# Predictions of a model fitted to DFT for real and hypothetical materials (not first-principles results)

crystal & space group & case & functional & result \\
\hline
monoclinic Rb2AuGaH6 & Cm & - & ML-r²SCAN+rVV10 and r²SCAN & IR intensity of the most intense mode 1133 km/mol \\
tetragonal YAu2Ga2 & P4/nmm & - & ML-r2SCAN & stiffness coefficient c44 31 GPa \\
CsUO3Cl & P21/m & - & ML-r2SCAN & ionic part of the relative permittivity 6 \\
monoclinic CoMn2SiO4 & Cm & - & ML-r²SCAN+U & estimated hydrostatic deformation potential of the lowest direct gap (dE/d ln V) -1.0 eV \\
MnCoSn4 & P4/mmm & - & ML-r2SCAN & daylight transmittance of a 10 nm film 17 % \\
monoclinic GaRh2CrS6 & C2/c & - & ML-r2SCAN & Poisson's ratio ν 0.28 \\
Fe2CuSn2Bi5O14 & Cmmm & - & ML-r²SCAN+U & stiffness coefficient c33 165 GPa \\
monoclinic HfTa7As16Se3 & Pm & - & ML-r2SCAN & reflectivity at 450 nm 48 % \\
hexagonal SrNb4O11 & P6_322 & - & ML-r2SCAN & estimated lowest direct energy gap with spin–orbit effects 3.2 eV \\
Fm-3m ZrC(100) on I4/mmm Ba2ZrS4(001) & - & - & ML-r²SCAN+rVV10 & shortest interfacial contact distance 2.7 angstrom \\
triclinic SrFeNiAsAuO8 & P-1 & - & ML-r²SCAN+U shifted to the HSE06 gap & photon energy hν at the 10 per micron onset of direct absorption 2.6 eV \\
tetragonal FeRhWO6 & P4_2nm & - & ML-r²SCAN+U & stiffness coefficient c33 449 GPa \\
monoclinic Ca4Ga2Ni3O10 & C2/m & - & ML-r²SCAN+U & ΔE to next VB (same spin) 0.01 eV \\
MgNbV2Zn4Au3 & Pnnm & - & ML-r2SCAN & ρλ 24 ×10⁻¹⁶ Ω m² \\
orthorhombic LuSbTe3 & Pnma & - & ML-r²SCAN+rVV10 & stiffness coefficient c12 16 GPa \\
rhombohedral InBS2 & R-3m & at 300 kelvin & ML-r2SCAN & lattice thermal conductivity κ_L for 100 nm grains 0.7 W/mK \\